CsMnC2 (space group Cmce) by ML-DFT-r2SCAN -> largest magnetic moment from the spin density integrated over an atomic sphere 2.2 μ_B
Rh2IrGa (space group Pbcn) by ML-DFT-r2SCAN -> electron spin polarisation at εF -1 %